Crystal; Space group; Case; Method; Remark; Result
BaCuScS3; No. 63; point defect Mg_{Sc}, under the most favorable growth conditions for the defect; ML-r²SCAN with HSE06 band edges; further charges may be stable; formation energy with the Fermi level at midgap -0.13 eV
CaLuAgTe3; No. 11; point defect V_{Ca}, under the most favorable growth conditions for the defect; ML-r²SCAN+rVV10 with HSE06 band edges; further charges may be stable; formation energy with the Fermi level at midgap 0.31 eV
SrBe2N2; I4/mcm; La on Sr's site, in the growth that favours it most; ML-r²SCAN with HSE06 band edges; further charges may be stable; formation energy with the Fermi level at midgap -0.95 eV
CdZnSe2; No. 122; point defect F_{Se}, under the most favorable growth conditions for the defect; ML-r²SCAN+rVV10 with HSE06 band edges; further charges may be stable; formation energy with the Fermi level at midgap 0.91 eV
cubic KY3F10; -; point defect Ba_{K}, under the most favorable growth conditions for the defect; ML-r²SCAN with HSE06 band edges; further charges may be stable; formation energy with the Fermi level at midgap -2.46 eV
Mg3ZnTeSe3; P3m1; interstitial Se, in the growth that favours it most; ML-r²SCAN+rVV10 with HSE06 band edges; further charges may be stable; formation energy with the Fermi level at midgap 2.15 eV
SrNb2O6; No. 20; point defect H_{i}; an ML model of the study of a defect (r²SCAN, against HSE06's band edges); further charges may be stable; defect formation enthalpy at mid-gap E_F under the growth conditions most favourable to the defect -0.46 eV
CuYS2; No. 115; point defect S_{Y}, under the most favorable growth conditions for the defect; ML-r²SCAN with HSE06 band edges; further charges may be stable; formation energy with the Fermi level at midgap 1.61 eV
Mg2HfO4; No. 12; point defect W_{Hf}, under the most favorable growth conditions for the defect; ML-r²SCAN with HSE06 band edges; further charges may be stable; formation energy with the Fermi level at midgap 0.74 eV
YVO4; I41/a; Y vacancy; an ML model of the study of a defect (r²SCAN, against HSE06's band edges); further charges may be stable; defect formation enthalpy at mid-gap E_F under the growth conditions most favourable to the defect 3.50 eV
BaLu2Te4; Pnma; Lu on Te's site, in the growth that favours it most; ML-r²SCAN with HSE06 band edges; further charges may be stable; formation energy with the Fermi level at midgap 2.47 eV
SrDyAuSe3; No. 62; point defect Ba_{Au}, under the most favorable growth conditions for the defect; ML-r²SCAN+rVV10 with HSE06 band edges; further charges may be stable; formation energy with the Fermi level at midgap 3.71 eV
Cu2ZnSnSe4; No. 82; point defect Zn_{Cu}, under the most favorable growth conditions for the defect; ML-r²SCAN with HSE06 band edges; further charges may be stable; formation energy with the Fermi level at midgap 0.23 eV
Ge; Fd-3m; C on Ge's site, in the growth that favours it most; ML-r²SCAN with HSE06 band edges; further charges may be stable; formation energy with the Fermi level at midgap 2.45 eV
CsTe2S4; No. 1; point defect F_{S}; an ML model of the study of a defect (r²SCAN+rVV10, against HSE06's band edges); further charges may be stable; defect formation enthalpy at mid-gap E_F under the growth conditions most favourable to the defect 0.88 eV
orthorhombic AgInSe2; -; point defect Sc_{In}; an ML model of the study of a defect (r²SCAN, against HSE06's band edges); further charges may be stable; defect formation enthalpy at mid-gap E_F under the growth conditions most favourable to the defect 0.51 eV
AgCuGaAlS4; No. 17; point defect F_{S}; an ML model of the study of a defect (r²SCAN+rVV10, against HSE06's band edges); further charges may be stable; defect formation enthalpy at mid-gap E_F under the growth conditions most favourable to the defect 1.88 eV
C8H7KO2Se; No. 14; point defect O_{i}, under the most favorable growth conditions for the defect; ML-r²SCAN with HSE06 band edges; further charges may be stable; formation energy with the Fermi level at midgap 1.67 eV
SrCa2O3; No. 164; point defect Ni_{i}; an ML model of the study of a defect (r²SCAN, against HSE06's band edges); further charges may be stable; defect formation enthalpy at mid-gap E_F under the growth conditions most favourable to the defect 3.86 eV
Cs3AsS4; No. 62; point defect V_{S}, under the most favorable growth conditions for the defect; ML-r²SCAN with HSE06 band edges; further charges may be stable; formation energy with the Fermi level at midgap 0.60 eV
C5H2N4; No. 29; point defect Mg_{C}, under the most favorable growth conditions for the defect; ML-r²SCAN with HSE06 band edges; further charges may be stable; formation energy with the Fermi level at midgap 3.40 eV
TiGeO4; Cmmm; interstitial H, in the growth that favours it most; ML-r²SCAN with HSE06 band edges; further charges may be stable; formation energy with the Fermi level at midgap -0.26 eV
RbLiMoO4; No. 9; point defect V_{O}, under the most favorable growth conditions for the defect; ML-r²SCAN with HSE06 band edges; further charges may be stable; formation energy with the Fermi level at midgap 1.67 eV
MgSe; No. 216; point defect Ni_{i}; an ML model of the study of a defect (r²SCAN, against HSE06's band edges); further charges may be stable; defect formation enthalpy at mid-gap E_F under the growth conditions most favourable to the defect 1.91 eV
Sr2BN2F; Pnma; interstitial H, in the growth that favours it most; ML-r²SCAN with HSE06 band edges; further charges may be stable; formation energy with the Fermi level at midgap 1.14 eV
Ca2BeN2; No. 139; point defect Rh_{Ca}, under the most favorable growth conditions for the defect; ML-r²SCAN with HSE06 band edges; further charges may be stable; formation energy with the Fermi level at midgap 3.15 eV
Rb3VSe4; No. 215; point defect v_{Se}, under the most favorable growth conditions for the defect; ML-r²SCAN with HSE06 band edges; further charges may be stable; formation energy with the Fermi level at midgap 1.39 eV
BaY2O4; No. 227; point defect V_{Y}, under the most favorable growth conditions for the defect; ML-r²SCAN with HSE06 band edges; further charges may be stable; formation energy with the Fermi level at midgap 2.15 eV
ZnSiS3; No. 15; point defect Si_{Zn}, under the most favorable growth conditions for the defect; ML-r²SCAN with HSE06 band edges; further charges may be stable; formation energy with the Fermi level at midgap 1.43 eV
orthorhombic Bi2WO6; No. 29; point defect Sn_{Bi}, under the most favorable growth conditions for the defect; ML-r²SCAN with HSE06 band edges; further charges may be stable; formation energy with the Fermi level at midgap 0.98 eV
Bi2Se2S; No. 160; point defect Br_{Se}, under the most favorable growth conditions for the defect; ML-r²SCAN+rVV10 with HSE06 band edges; further charges may be stable; formation energy with the Fermi level at midgap -0.16 eV